Surrogate-model predictions

Calculations on cubic BN(110) with a rhombohedral RbLaO₂(0001) overlayer with ML-r²SCAN+rVV10 yield a work of separation (WoS) of 0.46 J/m^2.

With ML-r²SCAN+rVV10, we obtain for tetragonal PbF₄(001) with a rock-salt InTe(100) overlayer (remark: this method failed a lab check: work of separation) a work of separation (WoS) of 1.41 J/m^2.

With ML-r²SCAN+rVV10, we obtain for tetragonal Sn(110) with a hexagonal WC(112̄0) overlayer a work of separation (WoS) of 2.67 J/m^2.

With ML-r²SCAN+rVV10, we obtain for trigonal Ta₂C(0001) with a cubic YB₁₂(100) overlayer a work of separation (WoS) of 5.26 J/m^2.

Calculations on tetragonal LaCuOSe(102) with a Cu3Au-type PaIr₃(110) overlayer with ML-r²SCAN+rVV10 (remark: this method failed a lab check: work of separation) yield a work of separation (WoS) of 2.12 J/m^2.

Calculations on Im-3m Nb(110) on P4/nmm SnO(001) with ML-r²SCAN+rVV10 (remark: this method failed a lab check: work of separation) yield a work of separation (WoS) of 1.47 J/m^2.

With ML-r²SCAN+rVV10, we obtain for rhombohedral Ga₂O₃(0001) with a cubic LaNi₂(111) overlayer (remark: this method failed a lab check: work of separation) a work of separation (WoS) of 3.21 J/m^2.

Calculations on I-42m Cu2ZnSiTe4(001) on P4/nmm LaOF(100) with ML-r²SCAN+rVV10 yield a work of separation (WoS) of 0.8 J/m^2.

Calculations on tetragonal Cu₂HgSiTe₄(001) with a tetragonal K₂HgO₂(001) overlayer with ML-r²SCAN+rVV10 yield a work of separation (WoS) of 0.33 J/m^2.

With ML-r²SCAN+rVV10, we obtain for hexagonal LiPd(0001) with a hexagonal Zr₅Si₃(0001) overlayer a work of separation (WoS) of 3.55 J/m^2.

Calculations on cubic Ge(100) with a cubic LuPd(111) overlayer with ML-r²SCAN+rVV10 (remark: this method failed a lab check: work of separation) yield a work of separation (WoS) of 2.65 J/m^2.

With ML-r²SCAN+rVV10, we obtain for CuPd(110) on Y-ended YB2(0001) (aluminium diboride structure) (remark: this method has passed no lab check, and failed one on pairs that react) an interfacial cleavage energy of 3.64 J/m^2.

Calculations on cubic PbSe(111) with an orthorhombic PbCl₂(001) overlayer with ML-r²SCAN+rVV10 yield a work of separation (WoS) of 0.34 J/m^2.

With ML-r²SCAN+rVV10, we obtain for β-WP₂(010) with a rhombohedral PtTe(0001) overlayer a work of separation (WoS) of 0.52 J/m^2.

Calculations on monoclinic MoO₂(101̄) with a cubic LaRh₂(111) overlayer with ML-r²SCAN+rVV10 yield a work of separation (WoS) of 2.4 J/m^2.

With ML-r²SCAN+rVV10, we obtain for CsCl-type TbZn(110) with a cubic Ta₃Al₂C(110) overlayer a work of separation (WoS) of 3.26 J/m^2.

Calculations on cubic ZnSe₂(110) with a hexagonal NiAs(101̄0) overlayer with ML-r²SCAN+rVV10 (remark: this method failed a lab check: work of separation) yield a work of separation (WoS) of 1.02 J/m^2.

With ML-r²SCAN+rVV10, we obtain for I4/mmm Pt2Si(101) on R-3m Ti8C5(0001) a work of separation (WoS) of 4.41 J/m^2.

Calculations on orthorhombic Zr₃AlN(001) with a β-MoTe₂(001) overlayer with ML-r²SCAN+rVV10 yield a work of separation (WoS) of 1.48 J/m^2.

Calculations on cubic Laves phase ZrW₂(110) with a tetragonal Pt₃Ge(112) overlayer with ML-r²SCAN+rVV10 yield a work of separation (WoS) of 5.9 J/m^2.

With ML-r²SCAN+rVV10, we obtain for Fddd TiGe2(010) on Fm-3m Li2Se(111) (remark: this method failed a lab check: work of separation) a work of separation (WoS) of 0.41 J/m^2.

Calculations on cubic RuAl(110) with a cubic CoSi(100) overlayer with ML-r²SCAN+rVV10 yield a work of separation (WoS) of 4.15 J/m^2.

Calculations on bcc V(100) with an orthorhombic Ti₆Ge₅(110) overlayer with ML-r²SCAN+rVV10 yield a work of separation (WoS) of 4.33 J/m^2.

With ML-r²SCAN+rVV10, we obtain for cubic V₃Sb(111) with a bcc Mo(111) overlayer a work of separation (WoS) of 4.89 J/m^2.

With ML-r²SCAN+rVV10, we obtain for Fm-3m Pd(110) on Pm-3m TiTc(111) a work of separation (WoS) of 5.39 J/m^2.

Calculations on trirutile ZnSb₂O₆(100) with an α-Ta(100) overlayer with ML-r²SCAN+rVV10 (remark: this method failed a lab check: work of separation) yield a work of separation (WoS) of 4.22 J/m^2.

With ML-r²SCAN+rVV10, we obtain for Fm-3m Al(100) on P6/mmm YB2(11-20) a work of separation (WoS) of 2.35 J/m^2.

With ML-r²SCAN+rVV10, we obtain for WC-type MoP(101̄0) with a trigonal Ni₂In₃(0001) overlayer a work of separation (WoS) of 1.78 J/m^2.

Calculations on cubic SiC₂N₄(110) with a cubic CeO₂(110) overlayer with ML-r²SCAN+rVV10 yield a work of separation (WoS) of 0.62 J/m^2.

Calculations on orthorhombic CrB(010) with a cubic Mo₃Si(110) overlayer with ML-r²SCAN+rVV10 yield a work of separation (WoS) of 5.57 J/m^2.

With ML-r²SCAN+rVV10, we obtain for fcc Cu(110) with a hexagonal NbSi₂(101̄0) overlayer a work of separation (WoS) of 3.45 J/m^2.

With ML-r²SCAN+rVV10, we obtain for tetragonal CdSnAs₂(100) with a cubic NiAl(110) overlayer (remark: this method failed a lab check: work of separation) a work of separation (WoS) of 1.46 J/m^2.